Estimates, from a fitted model

For each compound: ML-estimated polycrystalline bulk modulus [GPa]; ML-estimated formation enthalpy [eV/atom]; ML-estimated Debye temperature [K]; ML-estimated hardness [GPa]
B$_{6}$Ir$_{5}$: 288, -0.20, 312, 14.7
GaHSe$_{2}$: 33.0, -0.52, 234, 2.60
Ca$_{2}$Se$_{3}$: 45.0, -1.71, 256, 2.35
AlNPt$_{2}$: 237, -0.65, 292, 6.7
Sr$_{0.13}$Fe$_{0.87}$O: 139, -1.69, 443, 6.4
Ge$_{3}$LaNi: 96, -0.66, 305, 3.90
Gd$_{4}$O$_{9}$Y$_{2}$: 136, -3.84, 399, 8.0
CCrO$_{3}$: 125, -1.87, 650, 8.8